Surrogate-model predictions

## hafnia (space group Pca21), Si at the Hf position paired with W at the Hf position
estimated DFT-HSE06 results
E_b (neutral pair from neutral constituents, > 0 is attractive): 0.14 eV

## diamond-cubic germanium (space group Fd-3m), substitutional Bi paired with substitutional Te
ML-predicted DFT-HSE06 results
E_b (Bi_Ge (q = +1) + Te_Ge (q = +2) + 2 e⁻ → (Bi_Ge-Te_Ge) (q = +1), > 0 is attractive): 0.33 eV